Predictions of a model fitted to DFT for possibly hypothetical materials (not simulated directly)

ML-RPBE predicts that the (10-11) facet of silver aluminum oxide (Ag2AlO2) [R-3m] has an adsorption energy of N by RPBE of 2.56 eV. an ML model of the study of adsorption in HSE06+D4 (starting from r²SCAN's structures) gives the (201) facet of chromium selenide (Cr2Se) [Pbcn] an adsorption energy of F by HSE06+D4 of -1.36 eV. ML-RPBE gives the (301) facet of terbium iridium germanide (Tb5Ir4Ge10) [P4/mbm] an adsorption energy of N by RPBE of -0.34 eV. an ML model of the study of adsorption in HSE06+D4 (starting from r²SCAN+rVV10's structures) predicts that intermetallic CuNi5(111) [Pmm2] has an adsorption energy of H by HSE06+D4 of -0.72 eV. ML-BEEF-vdW, on RPBE's structures predicts that ordered Hf0.25Zr0.75N(100) [Pm-3m] has an adsorption energy of H by BEEF-vdW of -0.38 eV. ML-RPBE predicts that intermetallic Ta2Fe3Sn(10-10) [P63/mmc] has an adsorption energy of H by RPBE of -0.74 eV. ML-RPBE gives the (001) facet of dysprosium ruthenium telluride (Dy5Ru2Te2) [Cmce] an adsorption energy of O by RPBE of -2.57 eV. ML-r2SCAN predicts that the (110) facet of vanadium niobium carbide (VNb2C2) [Cmcm] has an adsorption energy of H by r2SCAN of -1.09 eV. ML-BEEF-vdW, on RPBE's structures gives the (010) facet of silver barium niobium oxide (AgBaNb2O6) [Cmmm] an adsorption energy of CO by BEEF-vdW of -0.76 eV. ML-r2SCAN predicts that As3Se2(10-11) [R32] has an adsorption energy of O by r2SCAN of 1.06 eV. ML-RPBE gives intermetallic TiNi9In2(110) [P4/mmm] an adsorption energy of H by RPBE of -0.66 eV. an ML model of the study of adsorption in HSE06 (starting from r²SCAN's structures) predicts that intermetallic AlZnSn2(111) [P4/mmm] has an adsorption energy of OH by HSE06 of -0.60 eV. ML-r2SCAN predicts that the (101) facet of magnesium cobalt iron oxide (MgCoFeO4) [Imma] has an adsorption energy of O by r2SCAN of 1.47 eV. ML-r2SCAN gives the (11-26) facet of bismuth oxide (Bi4O) [R-3] an adsorption energy of F by r2SCAN of -0.58 eV. ML-RPBE gives intermetallic Zr6CdTl(110) [Fm-3m] an adsorption energy of CO by RPBE of -2.81 eV. ML-RPBE predicts that the (100) surface of Er2TiS5 [Pnma] has an adsorption energy of H by RPBE of 0.41 eV. an ML model of the study of adsorption in HSE06+D4 (starting from r²SCAN's structures) gives the (001) facet of barium molybdenum oxide (BaMoO4) [I41/a] an adsorption energy of H2O by HSE06+D4 of -0.82 eV. ML-r2SCAN predicts that BaTi7Nb7Co4Ge13(01-12) [P3121] has an adsorption energy of S by r2SCAN of -3.12 eV. an ML model of the study of adsorption in HSE06 (starting from r²SCAN's structures) predicts that the (100) surface of SrCu4O4 [P4/nbm] has an adsorption energy of CO by HSE06 of -1.02 eV. an ML model of the study of adsorption in HSE06+D4 (starting from r²SCAN's structures) gives intermetallic Ti2RuIr(100) [P4/mmm] an adsorption energy of H by HSE06+D4 of -1.11 eV. ML-r2SCAN gives Co2Si6Ni9Rh(010) [P2/m] an adsorption energy of O by r2SCAN of -0.33 eV. ML-RPBE gives Mg3GePo4(211) [Pm-3m] an adsorption energy of OH by RPBE of -0.37 eV. an ML model of the study of adsorption in HSE06+D4 (starting from r²SCAN+rVV10's structures) predicts that the (100) surface of Sc4Ni2C [Fd-3m] has an adsorption energy of O by HSE06+D4 of -3.33 eV. ML-RPBE predicts that the (110) facet of tantalum molybdenum boride (Ta3Mo2B6) [Cmmm] has an adsorption energy of H2O by RPBE of -0.67 eV.